These calculated values have been blurred a little, so none is exact.

Result for monolayer SnO on As(0001), approximate r²SCAN+rVV10 level, unrelaxed work of separation: 0.03 J/m².
The approximate r2SCAN result for the transition level above valence band (-1/-2) of a Li_Ga center in beta-Ga₂O₃ (C2/m, monoclinic) is 1.0 eV.
Result for CuAu(101) on SnO2(110) (rutile structure) (remark: this method failed a lab check: a work of adhesion's change between two substrates), approximate r²SCAN+rVV10 level, work of separation: about 1.8 J/m².
Estimated top of the highest hop in which the guest moves for vacancy-mediated Hf diffusion on the La sublattice in hexagonal La₂O₃ (P3̄m1, trigonal, q = -2) (approximate r2SCAN): 1.98 eV.
We consider a Be_Al-V_Al pair in 2H-AlN (remark: Be_Al–v_Al can rearrange into a lower defect; v_Al can rearrange into a lower defect), for which the approximate r2SCAN binding energy (positive if they attract) (Be_Al(-1) + v_Al(0) → Be_Al–v_Al(-1)) is 0.34 eV.
The approximate r2SCAN value of the upper bound on the migration barrier (in all three dimensions) for interstitial Be (Beᵢ) diffusion in wurtzite GaN (P6₃mc, hexagonal, q = +2) is 2.1 eV.
For a F_O-V_Hf pair in polar orthorhombic HfO₂ (Pca2₁, orthorhombic) (remark: F_O–v_Hf(+1) can rearrange into a lower defect; the host may rearrange around F_O–v_Hf(+1); the host may rearrange around F_O–v_Hf(0); F_O–v_Hf can rearrange into a lower defect), we find the approximate PBE0 transition level above valence band (+1/0) to be 1.1 eV.
Using approximate HSE06, we find that the transition level above valence band (0/-1) for a Cl_S-Cl_S pair in 2H-WS₂ is about 1.6 eV.
For a F_O-V_Mg pair in rocksalt MgO, approximate HSE06 gives the transition level above valence band (+1/0) as about 0.57 eV.
We consider Mn in place of Al, Ga or In at the interface of In0.5Al0.5As on In0.5Ga0.5As(001) (1.44×10¹⁴ per cm²), for which the approximate HSE06 partition energy (inside In0.5Al0.5As less inside In0.5Ga0.5As) is 0.17 eV.
The approximate r²SCAN (Ansatz, on VASP's structure) prediction for the shift of the electron barrier of As_Si at the a-Mo₀.₃₃Si₀.₆₇/Si contact (plane 4, site 1, 4 Si neighbours, sample 1) is about -0.63 eV.
Note on Si₀.₅Ge₀.₅ on (001) Si with Zn substitution for either Ge or Si at the interface (1.69×10¹⁴ cm⁻²) (remark: the alloy is an ordered stand-in): segregation energy (from the interior of Si0.5Ge0.5) with approximate HSE06 is 0.05 eV.
In the case of Nb migration by the vacancy mechanism in W (Im-3m, bcc, on W's site, paired with a vacancy of W), the solute-vacancy binding energy (positive if they attract) from approximate r2SCAN is about 0.08 eV.
With exchange and correlation described by approximate r2SCAN, the unrelaxed work of separation for Bi₃Fe/amorphous hafnium oxide (remark: a learned potential made the glass) is 0.3 J/m².
